Machine-learning estimates, not calculations

[estimated HSE06 hybrid DFT] zinc-blende GaAs (space group F-43m), C on As's site next to W on Ga's site: binding energy E_b (> 0 is attractive) for Fermi energy at the valence band edge = 0.89 eV
[estimated HSE06 hybrid DFT] Ge-I, N_Ge–Ni_Ge: binding energy E_b (> 0 is attractive) for Fermi energy at the conduction band edge = 0.53 eV
[ML-HSE06 hybrid DFT] zincite (ZnO), C_O–v_O: binding energy E_b (> 0 is attractive) for Fermi energy at mid-gap = 0.38 eV
[ML-HSE06 hybrid DFT] MgO (space group Fm-3m), Al on Mg's site next to interstitial Na (remark: shallow levels aren't counted): (2+/0) defect level above the top of the valence band = 6.33 eV
[estimated HSE06 hybrid DFT] α-quartz SiO2, Cu_Si–F_i: binding energy E_b (> 0 is attractive) for Cu_Si (q = -3) + F_i (q = -1) → (Cu_Si–F_i) (q = -4) = -1.52 eV
[ML-HSE06 hybrid DFT] 4H-SiC (space group P6_3mc, #186), As_C–Te_Si (remark: shallow levels aren't counted): (1+/0) defect level below the bottom of the conduction band = 0.1 eV
[ML-estimated HSE06 hybrid DFT] cubic diamond (C), In_C–H_i: binding energy E_b (> 0 is attractive) for In_C (q = -1) + H_i (q = -1) → (In_C–H_i) (q = -2) = -1.12 eV
[surrogate HSE06 hybrid DFT] α-Al2O3 (space group R-3c), Be on Al's site next to C on O's site: binding energy E_b (> 0 is attractive) for Fermi energy at the conduction band edge = -0.69 eV
[ML-predicted HSE06 hybrid DFT] zinc blende Si0.5Ge0.5 (space group F-43m, #216), Ga_Si–Li_Si, long-range-ordered alloy (remark: shallow levels aren't counted): (0/1-) defect level below the bottom of the conduction band = 0.92 eV
[ML-estimated HSE06 hybrid DFT] m-HfO2, Zr_Hf–H_i: binding energy E_b (> 0 is attractive) for Zr_Hf (q = 0) + H_i (q = -1) → (Zr_Hf–H_i) (q = -1) = 0.11 eV
[ML-predicted HSE06 hybrid DFT] rhombohedral LaAlO3 (space group R-3c), Ge on La's site next to interstitial C (remark: shallow levels aren't counted): (1+/1-) defect level below the bottom of the conduction band = 1.97 eV
[estimated HSE06 hybrid DFT] hafnon (HfSiO4), Fe_Si–Si_i: binding energy E_b (> 0 is attractive) for Fe_Si (q = 0) + Si_i (q = +4) → (Fe_Si–Si_i) (q = +4) = 1.16 eV
[surrogate HSE06 hybrid DFT] bixbyite In2O3 (space group Ia-3, #206), Mo_In–W_In (remark: shallow levels aren't counted): (5+/4+) defect level above the top of the valence band = 1.34 eV
[ML-estimated HSE06 hybrid DFT] cubic Sc2O3 (space group Ia-3), Ca on Sc's site next to interstitial F: binding energy E_b (> 0 is attractive) for Ca_Sc (q = 0) + F_i (q = 0) → (Ca_Sc–F_i) (q = 0) = 1.34 eV
[ML-predicted HSE06 hybrid DFT] 2H-AlN, Sc_Al–Sr_Al: binding energy E_b (> 0 is attractive) for Sc_Al (q = 0) + Sr_Al (q = +1) → (Sc_Al–Sr_Al) (q = +1) = 0.1 eV
[ML-predicted HSE06 hybrid DFT] InGaZnO4 (space group P2/m, #10), Ag_Zn–v_O, long-range-ordered alloy: binding energy E_b (> 0 is attractive) for Ag_Zn (q = -1) + v_O (q = 0) → (Ag_Zn–v_O) (q = -1) = 0.82 eV
[estimated HSE06 hybrid DFT] beta-Si3N4 (space group P63/m), Ga on Si's site next to interstitial O: binding energy E_b (> 0 is attractive) for Ga_Si (q = -1) + O_i (q = -2) → (Ga_Si–O_i) (q = -3) = -0.96 eV
[ML-HSE06 hybrid DFT] hexagonal La2O3 (space group P-3m1), I on O's site next to N on O's site (remark: shallow levels aren't counted): (3+/2+) defect level below the bottom of the conduction band = 3.56 eV
[estimated HSE06 hybrid DFT] wurtzite GaN, F_N–v_N: binding energy E_b (> 0 is attractive) for F_N (q = 0) + v_N (q = 0) → (F_N–v_N) (q = 0) = 0.84 eV
[estimated HSE06 hybrid DFT] diamond cubic Si (space group Fd-3m), Pd on Si's site next to interstitial Li: binding energy E_b (> 0 is attractive) for neutral defects = 0.97 eV
[ML-HSE06 hybrid DFT] monoclinic ZrO2 (space group P2_1/c, #14), B_Zr–Co_i (remark: shallow levels aren't counted): (0/1-) defect level above the top of the valence band = 4.06 eV
[ML-predicted HSE06 hybrid DFT] CuAu-I ordered InGaAs2 (space group P-4m2), Al on In's site next to a vacancy of As, an ordered alloy: binding energy E_b (> 0 is attractive) for Al_In (q = 0) + v_As (q = +1) → (Al_In–v_As) (q = +1) = -0.13 eV
[estimated r2SCAN meta-GGA] fcc Au, vacancy-assisted diffusion of substitutional P on Au sites: migration barrier = 0.19 eV
[ML-estimated HSE06 hybrid DFT] hexagonal BN, P_N–Sb_B: binding energy E_b (> 0 is attractive) for neutral defects = 1.53 eV
[ML-estimated r2SCAN meta-GGA] fcc Ir, vacancy-assisted diffusion of substitutional In on Ir sites: migration barrier = 2.66 eV
[estimated r2SCAN meta-GGA] ordered ferroelectric Hf0.5Zr0.5O2, Cr_i migration, +6 charge state: migration barrier = 2.35 eV
[estimated HSE06 hybrid DFT] monoclinic Ga2O3, Lu_Ga–Re_Ga (remark: shallow levels aren't counted): (3+/2+) defect level above the top of the valence band = 1.44 eV
[ML-HSE06 hybrid DFT] anatase TiO2 (space group I4_1/amd, #141), Nb_Ti–Cr_i (remark: shallow levels aren't counted): (3+/2+) defect level above the top of the valence band = 2.64 eV
[surrogate HSE06 hybrid DFT] cubic Y2O3 (space group Ia-3), Zr on Y's site next to interstitial Co: binding energy E_b (> 0 is attractive) for Zr_Y (q = 0) + Co_i (q = -1) → (Zr_Y–Co_i) (q = -1) = 0.55 eV
[ML-HSE06 hybrid DFT] Si2N2O (space group Cmc21), C on N's site next to Ga on N's site: binding energy E_b (> 0 is attractive) for neutral defects = 1.06 eV
[ML-estimated HSE06 hybrid DFT] SnO2 (space group P42/mnm), As migration by the interstitial mechanism, rutile, charge +1: migration barrier = 0.62 eV
[ML-r2SCAN meta-GGA] zinc blende BAs, Ta_i migration, +2 charge state: migration barrier = 2.82 eV